Output of a DFT surrogate:

Q: What does ML-r2SCAN with HSE06's shift give for Ti0.67Hf0.33O2 glass (remark: a learned potential made the glass; this method failed a lab check)?
A: The predicted optical band gap (Tauc) is 4.11 eV.

Task: estimate the ML-r2SCAN+rVV10 result for the Zr(10-10)/1L HfS2 junction.
Answer: work per unit area to rigidly separate the interface 2.88 J m-2